Properties predicted by machine learning (not first-principles results)

| Formula | Space group | System | Functional | VBM depth below vacuum [eV] |
|---|---|---|---|---|
| monoclinic Ac6Al2In4Si3O24 | C2/m, No. 12 | (001) face, from the bulk band edges | ML-HSE | 6.6 |
| orthorhombic BaCaGe | Pnma, No. 62 | (001) face, from the bulk band edges | ML-r²SCAN | 2.2 |